## amorphous Zr35Si32Ni17Hf16 oxide
ML-r2SCAN+rVV10 results
remark: a learned potential made the glass
E-modulus: 106 GPa

## Ag₁₂Se₆₂S₂₆ glass
ML-r2SCAN+rVV10 results
remark: a learned potential made the glass
E-modulus: 17.7 GPa

## amorphous Te68Sn32 oxide
ML-r2SCAN+rVV10 results
remark: a learned potential made the glass
E-modulus: 57 GPa

## amorphous Bi64Hf36
ML-r²SCAN results
remark: a learned potential made the glass; the modulus is about 15% above a fully relaxed glass's
E-modulus: 48.0 GPa

## Ni₃₅C₅₅N₁₀ glass (2.234 g/cm3)
ML-r2SCAN+rVV10 results
remark: a learned potential made the glass
E-modulus: 178 GPa

## (In₂O₃)₀.₃₃₃(ZnO)₀.₃₄₇(WO₃)₀.₁₈₇(SnO₂)₀.₁₃₃ glass
ML-r2SCAN+rVV10 results
remark: a learned potential made the glass
E-modulus: 96 GPa

## amorphous Al36H32Si32 at 2.326 g/cm³
ML-r2SCAN+rVV10 results
remark: a learned potential made the glass
E-modulus: 102 GPa

## Y₀.₇₇Si₀.₂₃O₀.₇₄₁N₀.₅₈₂ glass
ML-r2SCAN+rVV10 results
remark: a learned potential made the glass
E-modulus: 115 GPa

## (Al₂O₃)₀.₆₉₅(SrO)₀.₁₅₃(SiO₂)₀.₁₅₃ glass
ML-r2SCAN+rVV10 results
remark: a learned potential made the glass
E-modulus: 128 GPa

## amorphous Zn72In20Ag8 oxide
ML-r2SCAN+rVV10 results
remark: a learned potential made the glass
E-modulus: 90 GPa

## As₆Sb₅₂S₄₂ glass
ML-r2SCAN+rVV10 results
remark: a learned potential made the glass
E-modulus: 23.8 GPa

## (ZrO₂)₀.₅₇₁(Ga₂O₃)₀.₂₁₈(Al₂O₃)₀.₁₄₃(TiO₂)₀.₀₆₈ glass
ML-r2SCAN+rVV10 results
remark: a learned potential made the glass
E-modulus: 130 GPa

## amorphous Ni55H23N9Au13 at 2.081 g/cm³
ML-r2SCAN+rVV10 results
remark: a learned potential made the glass
E-modulus: 103 GPa

## Si₆₂N₂₀O₈H₁₀ glass (2.369 g/cm3)
ML-r2SCAN+rVV10 results
remark: a learned potential made the glass
E-modulus: 118 GPa

## Ga₂₀Ge₁₃Sb₂₇Se₄₀ glass
ML-r2SCAN+rVV10 results
remark: a learned potential made the glass
E-modulus: 35.2 GPa

## (SiO₂)₀.₄₈₈(Ta₂O₅)₀.₁₉(ZrO₂)₀.₃₂₁ glass
ML-r2SCAN+rVV10 results
remark: a learned potential made the glass
E-modulus: 80 GPa

## amorphous Si64C36 at 2.255 g/cm³
ML-r2SCAN+rVV10 results
remark: a learned potential made the glass
E-modulus: 137 GPa

## glassy Co₆₇Fe₂₃Zr₄B₆
ML-r²SCAN results
remark: a learned potential made the glass; the modulus is about 15% above a fully relaxed glass's
E-modulus: 155 GPa

## (SiO₂)₀.₇₈(La₂O₃)₀.₁₇₁(K₂O)₀.₀₄₉ glass
ML-r2SCAN+rVV10 results
remark: a learned potential made the glass
E-modulus: 64 GPa

## amorphous Si44Mg28Y18Au10 oxide
ML-r2SCAN+rVV10 results
remark: a learned potential made the glass
E-modulus: 92 GPa

## Ta23.8Sr8.4O67.8 glass
ML-r2SCAN+rVV10 results
remark: a learned potential made the glass
E-modulus: 77 GPa

## amorphous S86Sn14 oxide
ML-r2SCAN+rVV10 results
remark: a learned potential made the glass
E-modulus: 43.9 GPa

## amorphous Si39N45O16 at 2.589 g/cm³
ML-r2SCAN+rVV10 results
remark: a learned potential made the glass
E-modulus: 226 GPa

## amorphous As10Te58S32
ML-r2SCAN+rVV10 results
remark: a learned potential made the glass
E-modulus: 17.7 GPa